Estimates, from a fitted model

ML-estimated fundamental gap [eV]
Tb₄InSbS₉ = 2.1
SrHfSe₀.₇₅S₂.₂₅ = 2.0
NaSc₀.₉₆Y₀.₀₄Te₂ = 1.4
FeO₁₄Br₅ = 2.6
AgAl₀.₉₁Ce₀.₀₉Te₂ = 2.1
C₀.₉₂Ge₀.₀₈ = 4.2
MgHgGeSe₄ = 1.9
CdS₀.₁₇Se₀.₈₃ = 1.8
IrSn1.5Se0.5 = 0.40
BeP₂Si = 2.0
Tb₂Ti₁.₉Zr₀.₁O₇ = 3.5
SnS0.88Se0.12 = 1.1
Li₂V₂Br₂O₉ = 2.5
Cu₁.₁Pt₀.₆₆₄Sb₀.₁₆₆Pd₀.₁₄Bi₀.₉₇S₂.₉₆ = 0.9
Ho0.99Sc0.01PO4 = 8.4
Y₀.₁₆La₁.₈₄O₃ = 5.4
Ba₃W₂N₆ (space group I4/mmm) = 1.7
Ag₂Ge₀.₈Si₀.₂Te₃ = 0.36
CaZrO₀.₁₅S₂.₈₅ = 2.2
K₀.₉₉Cs₀.₀₁AsF₆ = 7.6
Sr2NiO2 = 1.1
Sr₂FeOsAs₆ (space group P2₁/c) = 0.32
Fe(BO2)3 (space group C2) = 3.0
S₈Cl₂O₁₁ = 3.4
Mn₀.₉Co₀.₁Fe₂O₄ = 1.6
TmVO3.6S0.4 = 2.2
CeFO = 3.1
K₀.₇Rb₀.₃H = 4.8
CuBS₁.₈Te₀.₂ (space group I4̄2d) = 3.2
LaSe₀.₁₃S₁.₈₇ = 2.4
Ba2Hg2H3Br5 = 4.0
FeSe₀.₉₃Te₀.₀₇ = 0.75